ML-HSE predicts that orthorhombic K(SBr2)2 [Fddd] has a predicted E_gap of 1.36 eV.
ML-HSE gives trigonal CdInBiSe4 [P-31m] a predicted E_gap of 0.93 eV.